Machine-learning estimates, not calculations

With ML-predicted r²SCAN+rVV10, we obtain for the Nb(110) (Im-3m)/CaSnF6(01-12) (R-3) interface (remark: this method failed a lab check: work of separation) a work of separation (WoS) of 1.8 J/m^2.

With ML-predicted r²SCAN+rVV10, we obtain for the NdCd(100) (Pm-3m)/MgAu(110) (Pm-3m) interface a work of separation (WoS) of 1.96 J/m^2.

With ML-predicted r²SCAN+rVV10, we obtain for Pm-3m BaZrO3(100) on Fm-3m Ba2MgWO6(100) a work of separation (WoS) of 2.7 J/m^2.

With ML-predicted r²SCAN+rVV10, we obtain for the Pr2O2S(0001) (P-3m1)/SrY2O4(100) (Pnma) interface a work of separation (WoS) of 0.82 J/m^2.

Calculations on the Ta3AlC2(0001) (P63/mmc)/MoTe2(0001) (P63/mmc) interface with ML-predicted r²SCAN+rVV10 (remark: this method failed a lab check: work of separation) yield a work of separation (WoS) of 1.66 J/m^2.

Calculations on the Nb5Se4(100) (I4/m)/HfTe3(001) (P21/m) interface with ML-predicted r²SCAN+rVV10 yield a work of separation (WoS) of 0.23 J/m^2.

With ML-predicted r²SCAN+rVV10, we obtain for Fm-3m LaMg3(111) on I41md NbP(101) a work of separation (WoS) of 3.01 J/m^2.

With ML-predicted r²SCAN+rVV10, we obtain for the Al(111) (Fm-3m)/NdBO3(100) (Pnma) interface (remark: this method failed a lab check: work of separation) a work of separation (WoS) of 1.08 J/m^2.

With ML-predicted r²SCAN+rVV10, we obtain for Pmn21 TaIrTe4(001) on Fm-3m Ni(100) a work of separation (WoS) of 1.75 J/m^2.

With ML-predicted r²SCAN+rVV10, we obtain for the MoP(10-11) (P-6m2)/TaS2(0001) (P63/mmc) interface a work of separation (WoS) of 1.75 J/m^2.

Calculations on Im-3m Mo(111) on Cmc21 Ca3Ti2O7(100) with ML-predicted r²SCAN+rVV10 (remark: this method failed a lab check: work of separation) yield a work of separation (WoS) of 1.89 J/m^2.

Calculations on the MgI2(0001) (P-3m1)/MnTe(0001) (P63/mmc) interface with ML-predicted r²SCAN+rVV10 yield a work of separation (WoS) of 0.18 J/m^2.

With ML-predicted r²SCAN+rVV10, we obtain for the Y4C5(010) (Pbam)/Sr(10-10) (P63/mmc) interface a work of separation (WoS) of 1.73 J/m^2.

With ML-predicted r²SCAN+rVV10, we obtain for the MgAg(110) (Pm-3m)/PtSe2(0001) (P-3m1) interface a work of separation (WoS) of 1.01 J/m^2.

With ML-predicted r²SCAN+rVV10, we obtain for the InN(10-10) (P63mc)/BiOBr(001) (P4/nmm) interface a work of separation (WoS) of 0.38 J/m^2.

Calculations on the La(111)/SiO2(110) (rutile structure) interface with ML-predicted r²SCAN+rVV10 (remark: this method failed a lab check: a work of adhesion's change between two substrates) yield an interfacial cleavage energy of 1.65 J/m^2.